Estimated by a model fitted to DFT

tetragonal In(001)/tetragonal Dy2O2Te(101) junction / ML-estimated r²SCAN+rVV10 (remark: this method failed a lab check: work of separation) / work of separation per unit area 0.76 J/m2
tetragonal ZnP2(001)/orthorhombic Si2N2O(110) junction / ML-estimated r²SCAN+rVV10 / work of separation per unit area 1.89 J/m2